Within ML-r2SCAN+rVV10 with HSE06 band edges, Imm2 SrSi6N8(010) on Pm-3m BaSnO3(110) is found to have a valence offset (film less substrate) of 1.82 eV.

Within ML-r2SCAN+rVV10 with HSE06 band edges, Fm-3m NaF (100)/Pm-3m BaSnO3 (110), fit 4 is found to have a valence offset (film less substrate) of -2.22 eV.

Within ML-r2SCAN+rVV10 with HSE06 band edges, Cmcm Sr2Ta2O7(010) on Pn-3m Ag2O(100) is found to have a valence offset (film less substrate) of -1.99 eV.

P63/mmc CuScO2(11-20) on P4mm BaTiO3(100) was studied in ML-r2SCAN+rVV10 with HSE06 band edges, where its valence offset (film less substrate) equals 1.60 eV.

P212121 BaSiO3 (001)/P-31m CaSb2O6 (10-11) was studied in ML-r2SCAN+rVV10 with HSE06 band edges, where its valence offset (film less substrate) equals 0.47 eV.

Within ML-r2SCAN+rVV10 with HSE06 band edges, Pm-3m SrTiO3 (110)/R-3c IrF3 (11-20) is found to have a valence offset (film less substrate) of -1.24 eV.

Fm-3m GeTe (111)/C2/c SrGeO3 (10-1) was studied in ML-r2SCAN+rVV10 with HSE06 band edges, where its valence offset (film less substrate) equals 4.30 eV.

R-3m MgAl2Se4 (0001)/Fm-3m BaF2 (110), fit 2 was studied in ML-r2SCAN+rVV10 with HSE06 band edges, where its valence offset (film less substrate) equals 3.18 eV.

Within ML-r2SCAN+rVV10 with HSE06 band edges, Fm-3m NaBr (100)/Pnma La2TiO5 (100) is found to have a valence offset (film less substrate) of -0.04 eV.

C2/m SrBi2O4 (100)/Pnma GdAlO3 (001) was studied in ML-r2SCAN+rVV10 with HSE06 band edges (remark: 4f levels left out), where its valence offset (film less substrate) equals 1.03 eV.

Within ML-r2SCAN+rVV10 with HSE06 band edges, Pm-3m KHgF3 (100)/R-3m KLuS2 (10-14) is found to have a valence offset (film less substrate) of -1.49 eV.

Within ML-r2SCAN+rVV10 with HSE06 band edges, R-3m Bi2Te2Se (0001)/Fddd Sc2S3 (001) is found to have a valence offset (film less substrate) of 0.22 eV.